ML estimates for possibly hypothetical materials (not first-principles results).

| crystal | space group | theory | remark | highest zone-center phonon frequency [cm-1] |
|---|---|---|---|---|
| CsCuPdF5 | Imma | ML-PBEsol+U | without LO-TO splitting | 545 |